Machine-learning estimates, not calculations

According to estimated HSE06, Ca on Si's site next to Te on O's site in low quartz (SiO2) (remark: shallow levels aren't counted) has a thermodynamic charge transition level (+2/+1) from the valence band of 1.54 eV.

According to surrogate r2SCAN, Ga_i in charge state 0 in Ge (Fd-3m) (diamond-cubic) has a migration barrier of 1.09 eV.

At the ML-HSE06 level, the As interstitial [-1] in ZrSiO4 (zircon-type) shows a migration enthalpy of 0.68 eV.

At the estimated r2SCAN level, Sn_Mg–V_Mg pair, q = -2 in MgO (Fm-3m) (rock-salt) shows a kinetic barrier to long-range diffusion of 2.46 eV.

According to ML-predicted HSE06, interstitial C next to interstitial Li in orthorhombic Si2N2O (remark: shallow levels aren't counted) has a ε(+1/0) referenced to the valence band edge of 3.08 eV.

At the ML-estimated HSE06 level, S occupying one As site immediately neighbouring substitutional C on the As site in cubic BAs (F-43m) shows a pair binding energy at total charge 0 of 0.6 eV.

At the surrogate HSE06 level, a Co interstitial beside C at an O site in β-Ga2O3 (remark: shallow levels aren't counted) shows a +5/+2 level, VBM-referenced of 1.65 eV.

According to ML-HSE06, interstitially diffusing Zn carrying total charge 0 in C (diamond-cubic) has a migration energy of 3.07 eV.

According to surrogate HSE06, interstitial C next to interstitial C in cubic Sc2O3 (Ia-3) has a binding energy with pair and constituents neutral of 2.87 eV.

At the ML-r2SCAN level, the P interstitial in charge state +1 in GeO2 (α-quartz) shows an energy barrier for diffusion (excluding formation) of 1.44 eV.

According to ML-HSE06, the H interstitial and substitutional S on the Se site on neighbouring sites in zinc-blende ZnSe has a neutral binding energy of 0.23 eV.

At the surrogate HSE06 level, K at an Al site next to substitutional Mg on the Al sublattice in α-Al2O3 (R-3c) shows a Fermi-level-dependent binding energy at mid-gap of -0.85 eV.

At the surrogate r2SCAN level, fluorine migration by the vacancy mechanism in SiC (F-43m) (3C, on Si's site, paired with a vacancy of Si, charge -1) shows a migration barrier of 5.2 eV.

According to estimated HSE06, one Nb atom in place of a host Al atom directly beside a single Li interstitial in wurtzite AlN (remark: shallow levels aren't counted) has a position of the 0/-1 level above the VBM of 4.78 eV.

At the surrogate HSE06 level, a complex of substitutional B on the Ge sublattice and an Y atom occupying a Ge site in zinc-blende SiGe (an ordered alloy) shows a binding energy (positive if they attract) (B_Ge(-1) + Y_Ge(-1) → B_Ge–Y_Ge(-2)) of -0.01 eV.

According to ML-estimated HSE06, the nearest-neighbour configuration of a single Cd atom replacing Si and Ti on the Si sublattice in β-Si3N4 has a defect-pair binding energy for Cd_Si(-2) + Ti_Si(-1) → Cd_Si–Ti_Si(-3) of -1.03 eV.

According to ML-HSE06, F on P's site next to Zn on In's site in zinc-blende InP (F-43m) has an equilibrium binding energy at mid-gap of 1.06 eV.

At the ML-predicted HSE06 level, Zr substituting for In and Zr occupying one In site side by side in crystalline InGaZnO4, with Ga and Zn ordered in rows shows a Fermi-level-dependent binding energy at mid-gap of -0.07 eV.

According to ML-HSE06, Lu on Hf's site next to N on O's site in monoclinic HfO2 has a fixed-charge binding energy for Lu_Hf(-1) + N_O(+4) → Lu_Hf–N_O(+3) of 1.2 eV.

At the ML-estimated HSE06 level, B on Y's site next to Si on Y's site in bixbyite Y2O3 shows a binding energy (positive if they attract) (between neutral defects) of 1.07 eV.

According to ML-HSE06, Si on B's site next to Ta on B's site in cubic BN (remark: shallow levels aren't counted) has a transition level above valence band (+2/+1) of 3.28 eV.

At the ML-estimated HSE06 level, the Se_As-V_Ga complex in zinc-blende GaAs shows an association energy for Se_As(+1) + v_Ga(-1) → Se_As–v_Ga(0) of 0.93 eV.

At the surrogate HSE06 level, a complex of a Ge atom occupying a Zr site and Li on the Zr site in monoclinic ZrO2 (P21/c) (remark: shallow levels aren't counted) shows a position of the 0/-1 level above the VBM of 1.06 eV.

According to surrogate HSE06, K at an interstitial site immediately neighbouring a single O interstitial in cubic GaP has a complex binding energy, K_i(+1) + O_i(0) → K_i–O_i(+1) of 0.31 eV.

According to ML-estimated HSE06, the Si_Ga-Cu_i complex in hexagonal GaN has a binding energy at E_F = the valence band's top of -1.01 eV.

According to surrogate HSE06, the Be_In-Na_In complex in CuAu-I ordered InGaAs2 (P-4m2) (an ordered alloy) has a binding energy (positive if they attract) (between neutral defects) of 0.31 eV.

According to ML-predicted r2SCAN, mobile interstitial Ge [+4] in rhombohedral LiTaO3 has a rate-limiting migration barrier of 2.46 eV.

According to estimated HSE06, the 1NN complex of Se substituting for Si with an extra Co atom between lattice sites in diamond cubic Si has a binding energy (positive if they attract) (between neutral defects) of 0.63 eV.

At the ML-predicted HSE06 level, a complex of Mg on the Cu site and substitutional Re on the Cu sublattice in cuprite (Cu2O) shows an equilibrium binding energy at the valence band's top of -0.81 eV.

At the estimated HSE06 level, the As_Sn-Nb_Sn pair in alpha-SnO shows an association energy for As_Sn(+1) + Nb_Sn(+1) → As_Sn–Nb_Sn(+2) of -0.12 eV.

According to surrogate HSE06, the C-on-O substitution with an interstitial O atom as its nearest neighbour in bixbyite In2O3 has a binding energy evaluated at the host's own trapped hole's level of -0.45 eV.

According to ML-predicted HSE06, the 1NN complex of Be at a site normally held by Ti with an empty O lattice site in tetragonal SrTiO3 has a binding energy in the neutral charge state of 5.69 eV.